Surrogate-model predictions

Crystal & Theory & Remark & Result \\
\hline
Fm$\bar{3}$m AgBr(110)/Cmcm SnSe(010) interface & ML-predicted r²SCAN+rVV10 & - & separation work 0.5 J/m² \\
P$\bar{6}$m2 WC(11$\bar{2}$0)/P4/mbm YB$_{4}$(100) interface & ML-predicted r²SCAN+rVV10 & - & separation work 2.8 J/m² \\
P6$_{4}$22 TaSi$_{2}$(10$\bar{1}$0)/I$\bar{4}$2d CuGaS$_{2}$(101) interface & ML-predicted r²SCAN+rVV10 & this method failed a lab check: work of separation & separation work 1.7 J/m² \\
Pmmn TaNi$_{3}$(010)/P6$_{3}$/mcm Mn$_{5}$Ge$_{3}$(10$\bar{1}$0) interface & ML-predicted r²SCAN+rVV10 & - & separation work 3.8 J/m² \\
P6$_{3}$/mmc Be(10$\bar{1}$0)/Im$\bar{3}$m Na(100) interface & ML-predicted r²SCAN+rVV10 & - & separation work 1.3 J/m² \\
P4/mbm Nb3Si2(100) on P-62m Pd2Ge(10-10) & ML-predicted r²SCAN+rVV10 & - & separation work 4.5 J/m² \\
R-3c NaNO3(10-14) on I-42d AgGaS2(110) & ML-predicted r²SCAN+rVV10 & - & separation work 0.4 J/m² \\
F$\bar{4}$3m BeTe(110)/P$\bar{4}$m2 InGaSb$_{2}$(100) [zincblende (110)] interface & ML-predicted r²SCAN+rVV10 & - & separation work 0.3 J/m² \\
Pnma PdGe(011)/R$\bar{3}$m RbDyO$_{2}$(0001) interface & ML-predicted r²SCAN+rVV10 & this method failed a lab check: work of separation & separation work 0.5 J/m² \\
Fddd TiGe$_{2}$(111)/P4$_{2}$/mnm GeO$_{2}$(100) interface & ML-predicted r²SCAN+rVV10 & this method failed a lab check: work of separation & separation work 0.5 J/m² \\
P6$_{3}$/mmc Ta$_{3}$AlC$_{2}$(0001)/P$\bar{3}$m1 ZrTe$_{2}$(0001) interface & ML-predicted r²SCAN+rVV10 & - & separation work 1.7 J/m² \\
Sb(0001) on TiO2-ended SrTiO3(001) (cubic perovskite structure) & ML-predicted r²SCAN+rVV10 & this method failed a lab check: a work of adhesion's change between two substrates & ideal work of separation (W$_{sep}$) 0.4 J/m² \\
R-3c LaAlO3(11-20) on F-43m YNiSb(110) & ML-predicted r²SCAN+rVV10 & - & separation work 1.3 J/m² \\
P-6m2 ZrTe(10-11) on I-42d CuAlS2(110) & ML-predicted r²SCAN+rVV10 & this method failed a lab check: work of separation & separation work 1.6 J/m² \\
C2/m As$_{2}$Te$_{3}$(100)/P4/nmm SrHCl(001) interface & ML-predicted r²SCAN+rVV10 & - & separation work 0.2 J/m² \\
Pmmn Cu$_{3}$Sn(001)/I4/mcm CoSn$_{2}$(110) interface & ML-predicted r²SCAN+rVV10 & - & separation work 2 J/m² \\
P6/mmm TiB$_{2}$(10$\bar{1}$2)/Pnma NiSi(111) interface & ML-predicted r²SCAN+rVV10 & - & separation work 4.2 J/m² \\
Tl(0001)–corundum-type In$_{2}$O$_{3}$(11$\bar{2}$0) interface & ML-predicted r²SCAN+rVV10 & this method failed a lab check: a work of adhesion's change between two substrates & ideal work of separation (W$_{sep}$) 0.8 J/m² \\
Nb(110)–Al-terminated Ti$_{2}$AlN(0001) interface & ML-predicted r²SCAN+rVV10 & this method has passed no lab check, and failed one on pairs that react & ideal work of separation (W$_{sep}$) 3.7 J/m² \\
Im$\bar{3}$m K(110)/Fm$\bar{3}$m LuS(100) interface & ML-predicted r²SCAN+rVV10 & - & separation work 0.4 J/m² \\
P$\bar{6}$m2 TaN(11$\bar{2}$0)/P4/mmm MnPt(110) interface & ML-predicted r²SCAN+rVV10 & - & separation work 3.5 J/m² \\
Im-3m Ta(110) on R-3 Pd20Te7(01-12) & ML-predicted r²SCAN+rVV10 & - & separation work 4 J/m² \\
hexagonal Zr₅Si₃(101̄0)/orthorhombic LaCrO₃(001) interface & ML-predicted r²SCAN+rVV10 & this method failed a lab check: work of separation & separation work 3.3 J/m² \\
Pn$\bar{3}$m Ag$_{2}$O(100)/F$\bar{4}$3m GaN(110) interface & ML-predicted r²SCAN+rVV10 & - & separation work 2.4 J/m² \\
P$\bar{3}$m1 Ni$_{2}$In$_{3}$(0001)/Fm$\bar{3}$m Xe(100) interface & ML-predicted r²SCAN+rVV10 & this method failed a lab check: work of separation & separation work 0.2 J/m² \\
Fm-3m Mg2Sn(111) on R-3m Sr2NI(0001) & ML-predicted r²SCAN+rVV10 & - & separation work 0.3 J/m² \\
P$\bar{6}$m2 MoP(10$\bar{1}$0)/P6$_{3}$/mmc Os(10$\bar{1}$1) interface & ML-predicted r²SCAN+rVV10 & - & separation work 4.6 J/m² \\
I41/amd Sn(110) on P4/mmm Sr2Nb5O9(001) & ML-predicted r²SCAN+rVV10 & - & separation work 1.1 J/m² \\
Pm$\bar{3}$m NdHg(110)/P$\bar{4}$3m Cu$_{3}$TaSe$_{4}$(110) interface & ML-predicted r²SCAN+rVV10 & this method failed a lab check: work of separation & separation work 1.4 J/m² \\
P6/mmm CoSn(10$\bar{1}$0)/Pnma Ru$_{2}$Si(001) interface & ML-predicted r²SCAN+rVV10 & - & separation work 4.5 J/m² \\
P6$_{3}$/mmc Zr$_{3}$Al$_{3}$C$_{5}$(0001)/Pnnm PtGe$_{2}$(110) interface & ML-predicted r²SCAN+rVV10 & - & separation work 2 J/m² \\
F$\bar{4}$3m GaAs(100)/Pm$\bar{3}$m KMgF$_{3}$(110) interface & ML-predicted r²SCAN+rVV10 & - & separation work 0.5 J/m² \\